A fitted model's guesses (not simulated directly):

With ML-HSE06, we obtain for Ti3Te (Pm-3m) an estimated VBM–CBM gap of 0.00 eV.